ML estimates (not calculations):

With ML-r2SCAN+rVV10 with HSE06 band edges, we obtain for Pm-3m Ti3InN(111) on R-3c IrF3(01-12) (remark: this method failed a lab check) a ΦBn of 2.22 eV.
Calculations on the RuB2(001)/BP(110) contact with ML-r2SCAN+rVV10 with HSE06 band edges (remark: this method failed a lab check) yield a ΦBn of 1.41 eV.
With ML-r2SCAN+rVV10 with HSE06 band edges, we obtain for P63/mmc C(0001) on I-42m Ag2ZnSnS4(001) (remark: this method failed a lab check) a ΦBn of 0.60 eV.
With ML-r2SCAN+rVV10 with HSE06 band edges, we obtain for the TaC(100)/Si2N2O(110) contact (remark: this method failed a lab check) a ΦBn of 3.90 eV.
With ML-r2SCAN+rVV10 with HSE06 band edges, we obtain for the TaAs2(100)/Ca2GeO4(100) contact (remark: this method failed a lab check) a ΦBn of 1.94 eV.
With ML-r2SCAN+rVV10 with HSE06 band edges, we obtain for the ZrGe2(001)/YPtSb(110) contact (remark: this method failed a lab check) a ΦBn of 0.66 eV.
With ML-r2SCAN+rVV10 with HSE06 band edges, we obtain for the TaB2(10-11)/ZnGeAs2(110) contact (remark: this method failed a lab check) a ΦBn of 0.41 eV.
With ML-r2SCAN+rVV10 with HSE06 band edges, we obtain for the Na(100)/TlAlF4(001) contact (remark: this method failed a lab check) a ΦBn of 0.74 eV.
Calculations on the HfC(100)/AlGaN2(100) [wurtzite (11-20)] contact with ML-r2SCAN+rVV10 with HSE06 band edges (remark: this method failed a lab check) yield a ΦBn of 2.13 eV.
Calculations on the Hf(10-10)/BaSnO3(100) contact with ML-r2SCAN+rVV10 with HSE06 band edges (remark: this method failed a lab check) yield a ΦBn of -0.84 eV.
With ML-r2SCAN+rVV10 with HSE06 band edges, we obtain for Pm-3m LaMg(110) on F-43m ZnTe(100) (remark: this method failed a lab check) a ΦBn of 1.01 eV.
With ML-r2SCAN+rVV10 with HSE06 band edges, we obtain for R-3m PdCoO2(01-15) on P-3m1 BaMg2Bi2(10-11) (remark: this method failed a lab check) a ΦBn of 0.65 eV.
With ML-r2SCAN+rVV10 with HSE06 band edges, we obtain for P63/mmc Zr(0001) on Pnma CaTiO3(010) (remark: this method failed a lab check) a ΦBn of 0.20 eV.
With ML-r2SCAN+rVV10 with HSE06 band edges, we obtain for the NbRh3(110)/Sc2Se3(001) contact (remark: this method failed a lab check) a ΦBn of 0.33 eV.
Calculations on R-3m Bi3Se4(0001) on Pbam Ca2SnO4(010) with ML-r2SCAN+rVV10 with HSE06 band edges (remark: this method failed a lab check) yield a ΦBn of 1.56 eV.
Calculations on Fm-3m ZrN(100) on P2/c YTaO4(010) with ML-r2SCAN+rVV10 with HSE06 band edges (remark: this method failed a lab check) yield a ΦBn of 0.56 eV.
Calculations on the Hf(0001)/GdScO3(001) contact with ML-r2SCAN+rVV10 with HSE06 band edges (remark: this method failed a lab check; 4f levels left out) yield a ΦBn of 1.89 eV.
Calculations on the Ni3Sn4(001)/Bi2Te2Se(0001) contact with ML-r2SCAN+rVV10 with HSE06 band edges (remark: this method failed a lab check) yield a ΦBn of -0.75 eV.
Calculations on the Ni3Se2(10-11)/CuCrO2(11-20) contact with ML-r2SCAN+rVV10 with HSE06 band edges (remark: this method failed a lab check) yield a ΦBn of 2.02 eV.
With ML-r2SCAN+rVV10 with HSE06 band edges, we obtain for the PaAs2(001)/MgO(100) contact, coincidence cell 2 (remark: this method failed a lab check) a ΦBn of 4.83 eV.
Calculations on P42/mnm IrO2(101) on Pnna SnWO4(010) with ML-r2SCAN+rVV10 with HSE06 band edges (remark: this method failed a lab check) yield a ΦBn of 0.48 eV.
Calculations on the PrMg(110)/Ba2ZnO3(010) contact with ML-r2SCAN+rVV10 with HSE06 band edges (remark: this method failed a lab check; 4f levels left out) yield a ΦBn of 1.30 eV.
With ML-r2SCAN+rVV10 with HSE06 band edges, we obtain for the Zr(0001)/SnSe(100) [Pnma] contact (remark: this method failed a lab check) a ΦBn of 0.11 eV.
Calculations on the CuTe(001)/Te(10-10) contact with ML-r2SCAN+rVV10 with HSE06 band edges (remark: this method failed a lab check) yield a ΦBn of 0.47 eV.